compound & space group & functional & incompressibility [GPa] \\
\hline
Ho3TlTe2 & Immm, no. 71 & ML-r2SCAN+rVV10 & 65 \\
Nb7RaO9 & P4/mmm, no. 123 & ML-DFT (r2SCAN) & 217 \\